## Y4Rh3Zn (P4/mmm, #123)
ML-r²SCAN results
bare plasma frequency ωpl: 4.42 eV

## amorphous InTiSnAlOx (In:Ti:Sn:Al = 43:34:12:11)
ML-r²SCAN results
remark: a learned potential made the glass
static dielectric constant ε0: 18.2